monoclinic LaZn3Re2 (C2/m)
functional: ML-r2SCAN
ΔHf: -0.1 eV per atom

LaCrSi3 (P63/mmc)
functional: ML-r2SCAN
ΔHf: -0.5 eV per atom